# Neural-network predictions for possibly hypothetical materials (not simulated directly)

* As₂W₃O₁₂ (#35), (130) face: ML-RPBE N adsorption energy (RPBE) 2.11 eV
* As3RuSi2 (Pmc21): ML-r2SCAN estimated bandgap energy 0.00 eV